formula; space group; system; functional; remark; result
SiO2/HfO2 (amorphous, oxide dipole layer with Mg/Lu = 50/50); -; -; ML-r2SCAN; "a learned potential made the glass; this method failed a lab check; the HfO2 is largely crystalline"; threshold voltage shift -0.283 V
MgZnO2; P3m1; at 300 K; ML-r2SCAN; -; lattice thermal conductivity κ_l in the absence of isotopic disorder 46 W m-1 K-1